According to ML-r2SCAN meta-GGA, the intermetallic V$_{2}$Ir$_{2}$Zr$_{3}$ (010) surface [#12] has a work function of 3.9 eV. According to ML-r²SCAN+rVV10, strontium iridium silicide (Sr$_{2}$IrSi) [#160] has an estimated E$_{g}$ of 0.0 eV.